BeO(10-10)/CaAl4O7(20-1) interface, fit 2 by ML-r2SCAN+rVV10 (remark: this method failed a lab check) → work per unit area to separate the interface into two free surfaces 1.44 J/m^2
BiPbSc3Te4 in P2/c, monoclinic by ML-HSE06 → predicted band gap 0.08 eV
POF9 in P21/c, (100) surface by ML-r2SCAN+rVV10 → surface energy σ 0.09 J/m^2
AlNd4O12Sc3 in I4/mmm, tetragonal by ML-r²SCAN → shear modulus 88 GPa